Machine-learning estimates, not calculations

the PbWO4 (001)–Rh (111) interface was studied in estimated r²SCAN+rVV10 (remark: this method failed a lab check: a work of adhesion's change between two substrates), where its ideal work of separation equals 0.99 J/m2. BaZrO3 (110) (Pm-3m)/Sr2SnS4 (100) (Ama2) was studied in estimated r²SCAN+rVV10, where its ideal work of separation equals 0.95 J/m2. Ni3P (110) (I-4)/Nb5B6 (010) (Cmmm) was studied in estimated r²SCAN+rVV10, where its ideal work of separation equals 4.11 J/m2. Within estimated r²SCAN+rVV10, P-3m1 SrZn2As2(0001) on R3m MoS2(0001) is found to have an ideal work of separation of 0.36 J/m2. Within estimated r²SCAN+rVV10, ZnPtF6 (01-12) (R-3)/K2HgO2 (110) (I4/mmm) is found to have an ideal work of separation of 0.6 J/m2. Within estimated r²SCAN+rVV10, Fd-3m ZrW2(111) on P63/mmc Hf(0001) is found to have an ideal work of separation of 6.11 J/m2. Within estimated r²SCAN+rVV10, ZnGeN2 (010) (Pna21)/MoO3 (100) (Pnma) is found to have an ideal work of separation of 0.82 J/m2. VH2 (110) (Fm-3m)/BaZrN2 (001) (P4/nmm) was studied in estimated r²SCAN+rVV10 (remark: this method failed a lab check: work of separation), where its ideal work of separation equals 1.92 J/m2.